Machine-learning estimates, not calculations

bulk hexagonal BN, nearest-neighbor pair of a Mn_i interstitial and Na on the B site by ML-estimated HSE06 (remark: shallow levels aren't counted) => energy of the +1/0 transition above the valence band top 2.54 eV
C (Fd-3m), Zn at a site normally held by C directly beside a single N atom replacing C by surrogate HSE06 (remark: shallow levels aren't counted) => transition level above valence band (+1/0) 0.74 eV
Hf0.5Zr0.5O2 in hafnia's polar orthorhombic form, with Hf and Zr in alternate (001) planes, Sb substituting for Zr next to the In-on-Zr substitution by ML-estimated HSE06 (remark: shallow levels aren't counted) => location of ε(-2/-3) above the valence band edge 5.45 eV
tetragonal SrTiO3, Cl_O-Re_Ti pair by estimated HSE06 (remark: shallow levels aren't counted) => (+2/+1) level measured from the valence band maximum 2.79 eV
InGaZnO4 (P2/m), Lu_Ga-N_O pair, an ordered alloy by ML-predicted HSE06 (remark: shallow levels aren't counted) => transition level above valence band (+5/+4) 0.26 eV
hexagonal La2O3, Y on the La sublattice and the Cl_i defect on neighbouring sites by surrogate HSE06 (remark: shallow levels aren't counted) => +2/+1 level relative to the VBM 0.5 eV
monoclinic ZrO2, single Cr interstitial directly beside one La atom in place of a host Zr atom by ML-predicted HSE06 (remark: shallow levels aren't counted) => +3/+2 charge-state transition energy above the VBM 0.34 eV
CuAu-I ordered InGaAs2 (P-4m2), first-neighbour pair formed by the P_In substitutional defect and the N-on-As substitution, an ordered alloy by estimated HSE06 (remark: shallow levels aren't counted) => location of ε(+1/0) above the valence band edge 0.32 eV
monoclinic HfO2, N_i-N_i pair by ML-predicted HSE06 (remark: shallow levels aren't counted) => ε(0/-2) referenced to the valence band edge 3.18 eV
zinc-blende GaAs (F-43m), Cu on Ga's site next to Hf on Ga's site by ML-estimated HSE06 (remark: shallow levels aren't counted) => transition level above valence band (0/-1) 0.23 eV
rutile SnO2, substitutional Hf on the Sn sublattice next to Na on the Sn site by ML-HSE06 (remark: shallow levels aren't counted) => +1/0 thermodynamic level (from VBM) 0.46 eV
β-Ga2O3, complex of a vanadium interstitial defect and a missing Ga atom by ML-predicted HSE06 (remark: shallow levels aren't counted) => transition level above valence band (+3/+2) 0.43 eV